Learned estimates of DFT results

| Compound | Space group | Theory | Estimated energy gap [eV] |
|---|---|---|---|
| Zn2Ga2Cu3Pd6Au3 | Fmm2 | ML-DFT-r2SCAN | 0.00 |
| La2Sn3Pd18 intermetallic | P212121 | ML-r2SCAN+rVV10 | 0.00 |
| Na3Au3Sb2 | R-3m | ML-r2SCAN+rVV10 | 0.11 |
| Rb2NaMg2H7 (rubidium sodium magnesium hydride) | P-1 | ML-DFT-r2SCAN | 3.78 |
| YSc7La24P32 | Cmm2 | ML-r2SCANh | 0.65 |
| La3Zn intermetallic | P4/mmm | ML-DFT-r2SCAN | 0.00 |
| Fe3In4 intermetallic | C2/m | ML-DFT-r2SCAN | 0.00 |
| PdPt3Ga | Cmcm | ML-DFT-r2SCAN | 0.00 |
| Zr3Sc3Co16Ge7 (zirconium scandium cobalt germanide) | P1 | ML-r2SCAN+rVV10 | 0.00 |
| La5Ge3N | P4/ncc | ML-DFT-r2SCAN | 0.00 |
| FeCo2MoO7 (iron cobalt molybdenum oxide) | P-1 | ML-r2SCAN+U | 1.18 |
| CoPt6Al intermetallic | P4/mmm | ML-DFT-r2SCAN | 0.00 |